Estimates for ideal, clean interfaces

surrogate r²SCAN+rVV10 predicts that LuIr₂(111)/cubic La(110) has an ideal work of separation (W_sep) of 3.5 J/m².
surrogate r²SCAN+rVV10 predicts that HoS(100)/Sb₂S₃(101) (remark: this method failed a lab check: work of separation) has an ideal work of separation (W_sep) of 1.2 J/m².
surrogate r²SCAN+rVV10 predicts that Rh(100)/Ba₂In₂O₅(100) (remark: this method failed a lab check: work of separation) has an ideal work of separation (W_sep) of 2.5 J/m².
surrogate r²SCAN+rVV10 predicts that W₅Si₃(110)/tetragonal MoO₂(101) has an ideal work of separation (W_sep) of 2.9 J/m².
surrogate r²SCAN+rVV10 predicts that Pm-3m LaSn3(110) on R-3m KHoS2(10-14) (remark: this method failed a lab check: work of separation) has an ideal work of separation (W_sep) of 0.8 J/m².
surrogate r²SCAN+rVV10 gives Sb(0001)/Hf₅Si₃(101̄1) an ideal work of separation (W_sep) of 2 J/m².
surrogate r²SCAN+rVV10 predicts that hexagonal Co(101̄1)/Rb₂TeCl₆(100) (remark: this method failed a lab check: work of separation) has an ideal work of separation (W_sep) of 0.5 J/m².
surrogate r²SCAN+rVV10 gives Pnma IrGe(001) on P42/mnm TaO2(110) an ideal work of separation (W_sep) of 1.3 J/m².
surrogate r²SCAN+rVV10 predicts that Tc(101̄0)/ZnO(101̄0) (remark: this method failed a lab check: work of separation) has an ideal work of separation (W_sep) of 2.2 J/m².
surrogate r²SCAN+rVV10 predicts that ZrGe(110)/NdPdBi(110) (remark: this method failed a lab check: work of separation) has an ideal work of separation (W_sep) of 1.8 J/m².
surrogate r²SCAN+rVV10 predicts that Fd-3m TiW(110) [bcc (110)] on P-62m CaP(10-10) (remark: this method failed a lab check: work of separation) has an ideal work of separation (W_sep) of 2.7 J/m².
surrogate r²SCAN+rVV10 predicts that Ag(111)/Pd₇Se₂(101̄) has an ideal work of separation (W_sep) of 2.3 J/m².